Estimates, from a fitted model

Yes — the room-temperature ML-estimated index of refraction of K0.4Rb1.6Mn2S3O12 is 1.6.

# room-temperature ML-estimated index of refraction for Li2SrS2O8
value = '1.57'